Output of a DFT surrogate for materials that may not exist (not first-principles results)

With ML-r2SCAN+rVV10 with HSE06 band edges, we obtain for P on S's site in Sb4Se5S (Pmn21) (in the growth that favours it most) (remark: further charges may be stable) an energy of defect formation with the Fermi level at the gap centre of 0.7 eV.
With ML-r2SCAN+rVV10 with HSE06 band edges, we obtain for Tm on Al's site in Ga7AlSb8 (F-43m) (in the growth that favours it most) (remark: further charges may be stable) an energy of defect formation with the Fermi level at the gap centre of 2.0 eV.
With ML-r2SCAN with HSE06 band edges, we obtain for interstitial Zr in WSnZr₂N₆ (P3₁12) (in the growth regime where the defect forms most readily) (remark: further charges may be stable) an energy of defect formation with the Fermi level at the gap centre of 1.6 eV.
With ML-r2SCAN with HSE06 band edges, we obtain for a Sn-site vacancy in Sn₇Be₈TaAs₁₆ (I4̄) (in the growth regime where the defect forms most readily) (remark: further charges may be stable) an energy of defect formation with the Fermi level at the gap centre of 1.6 eV.
With ML-r2SCAN with HSE06 band edges, we obtain for a Na-site vacancy in AlNaS₂ (C2/c) (in the growth regime where the defect forms most readily) (remark: further charges may be stable) an energy of defect formation with the Fermi level at the gap centre of -0.2 eV.
Calculations on a Sn dopant on a Sb site in TiCoSb (titanium cobalt antimonide) (F4̄3m) (in the growth regime where the defect forms most readily) with ML-r2SCAN with HSE06 band edges (remark: further charges may be stable) yield an energy of defect formation with the Fermi level at the gap centre of -0.1 eV.
Calculations on an In dopant on a Si site in Mg₂Si₂As₃P (C2) (in the growth regime where the defect forms most readily) with ML-r2SCAN with HSE06 band edges (remark: further charges may be stable) yield an energy of defect formation with the Fermi level at the gap centre of 0.7 eV.
Calculations on antisite Ca on the Mg sublattice in CaMg₂N₂ (calcium magnesium nitride) (P3̄m1) (in the growth regime where the defect forms most readily) with ML-r2SCAN with HSE06 band edges (remark: further charges may be stable) yield an energy of defect formation with the Fermi level at the gap centre of 0.9 eV.
With ML-r2SCAN with HSE06 band edges, we obtain for interstitial Te in Sn₂TeSe₃ (Fdd2) (in the growth regime where the defect forms most readily) (remark: further charges may be stable) an energy of defect formation with the Fermi level at the gap centre of 0.9 eV.
With an ML model of the study of a defect (r2SCAN+rVV10, against HSE06's band edges, with one trapped carrier's self-interaction removed), we obtain for a F dopant on an O site in SnZrO₃ (P2₁/c) (remark: further charges may be stable) a defect formation energy at mid-gap under the most favorable growth conditions of 0.3 eV.
Calculations on Cd vacancy in Mg2Cd3OTe4 (I-4m2) (in the growth that favours it most) with ML-r2SCAN with HSE06 band edges (remark: further charges may be stable) yield an energy of defect formation with the Fermi level at the gap centre of 1.7 eV.
With ML-r2SCAN with HSE06 band edges, we obtain for La on Ba's site in Ba3Te2O9 (P63/mmc) (in the growth that favours it most) (remark: further charges may be stable) an energy of defect formation with the Fermi level at the gap centre of 0.4 eV.
With an ML model of the study of a defect (r2SCAN, against HSE06's band edges), we obtain for a Cu interstitial defect in Sc₂Si₂O₇ (scandium disilicate) (C2/m) (remark: further charges may be stable) a defect formation energy at mid-gap under the most favorable growth conditions of 2.4 eV.
With ML-r2SCAN with HSE06 band edges, we obtain for a F dopant on a S site in CuGaS₂ (copper gallium disulfide) (I4̄2d) (in the growth regime where the defect forms most readily) (remark: further charges may be stable) an energy of defect formation with the Fermi level at the gap centre of 1.5 eV.
With an ML model of the study of a defect (r2SCAN, against HSE06's band edges), we obtain for a H interstitial defect in CuAg₂PSe₄ (I4̄) (remark: further charges may be stable) a defect formation energy at mid-gap under the most favorable growth conditions of 1.5 eV.
With ML-r2SCAN with HSE06 band edges, we obtain for a Mg dopant on an In site in InSeO₄H (P1̄) (in the growth regime where the defect forms most readily) (remark: further charges may be stable) an energy of defect formation with the Fermi level at the gap centre of 0.2 eV.